Estimated by a model fitted to DFT

Calculations on a complex of Br at the O position and C at the O position in monoclinic HfO₂ (P2₁/c, #14) with ML-HSE06 (remark: shallow levels aren't counted) yield a transition level above valence band (-1/-3) of 5.59 eV.